Q: What does ML-DFT-r2SCAN give for orthorhombic SrBAl3O7 (Cmm2)?
A: The DOS-weighted average phonon frequency ωav is 506 cm^-1.

Q: What does ML-r2SCAN+rVV10 give for Sr2CaGa2P4 (C2/m)?
A: The DOS-weighted average phonon frequency ωav is 189 cm^-1.

Task: estimate the ML-DFT-r2SCAN result for cubic Sc2SeSO (P-43m).
Answer: DOS-weighted average phonon frequency ωav 250 cm^-1

Q: What does ML-DFT-r2SCAN give for trigonal Ba2MgF6 (barium magnesium fluoride) (P-3m1)?
A: The DOS-weighted average phonon frequency ωav is 233 cm^-1.

Task: estimate the ML-r2SCAN+rVV10 result for monoclinic C6H6ClPO2 (P21/m).
Answer: DOS-weighted average phonon frequency ωav 1023 cm^-1

Task: estimate the ML-DFT-r2SCAN result for Cs4CdGe2O7 (P-1).
Answer: DOS-weighted average phonon frequency ωav 260 cm^-1

Task: estimate the ML-DFT-r2SCAN result for rhombohedral Ge3Pd2O10 (R-3).
Answer: DOS-weighted average phonon frequency ωav 433 cm^-1

Q: What does ML-r2SCAN+rVV10 give for tetragonal BiRb4SbCl12 (I41/amd)?
A: The DOS-weighted average phonon frequency ωav is 131 cm^-1.

Q: What does ML-r2SCAN+U give for BaNi2(P2O7)F2 (Pmmn)?
A: The DOS-weighted average phonon frequency ωav is 435 cm^-1.

Q: What does ML-r2SCAN+rVV10 give for Na2MoS4 (Pnma)?
A: The DOS-weighted average phonon frequency ωav is 200 cm^-1.

Task: estimate the ML-DFT-r2SCAN result for Cs5Mo4AsO16 (P-1).
Answer: DOS-weighted average phonon frequency ωav 318 cm^-1

Task: estimate the ML-DFT-r2SCAN result for cubic intermetallic Mn2CoIn (F-43m).
Answer: DOS-weighted average phonon frequency ωav 167 cm^-1

Q: What does ML-r2SCAN+U give for AlGaF6 (P-1)?
A: The DOS-weighted average phonon frequency ωav is 355 cm^-1.

Q: What does ML-r2SCAN+U give for monoclinic CoY2TeO6 (P21/c)?
A: The DOS-weighted average phonon frequency ωav is 322 cm^-1.

Task: estimate the ML-DFT-r2SCAN result for orthorhombic Y4NiPdS8 (yttrium nickel palladium sulfide) (Pbca).
Answer: DOS-weighted average phonon frequency ωav 201 cm^-1

Q: What does ML-DFT-r2SCAN give for monoclinic La4N2Se3 (C2/m)?
A: The DOS-weighted average phonon frequency ωav is 183 cm^-1.

Task: estimate the ML-DFT-r2SCAN result for triclinic InLa3O6 (indium lanthanum oxide) (P-1).
Answer: DOS-weighted average phonon frequency ωav 270 cm^-1

Q: What does ML-r2SCAN+U give for orthorhombic CoSn2O5 (cobalt tin oxide) (Cmcm)?
A: The DOS-weighted average phonon frequency ωav is 355 cm^-1.

Task: estimate the ML-DFT-r2SCAN result for cubic Tb4Ge3O12 (I-43d).
Answer: DOS-weighted average phonon frequency ωav 364 cm^-1

Task: estimate the ML-r2SCAN+rVV10 result for SnCl2 (P-3m1).
Answer: DOS-weighted average phonon frequency ωav 115 cm^-1

Q: What does ML-DFT-r2SCAN give for Cu2CrInS4 (I-42m)?
A: The DOS-weighted average phonon frequency ωav is 205 cm^-1.

Q: What does ML-r2SCAN+rVV10 give for trigonal Ba3Te2S (P-3m1)?
A: The DOS-weighted average phonon frequency ωav is 96 cm^-1.

Task: estimate the ML-DFT-r2SCAN result for orthorhombic AcP3O9 (C2221).
Answer: DOS-weighted average phonon frequency ωav 514 cm^-1

Task: estimate the ML-DFT-r2SCAN result for triclinic Ta5Mg3YO15F3 (P-1).
Answer: DOS-weighted average phonon frequency ωav 355 cm^-1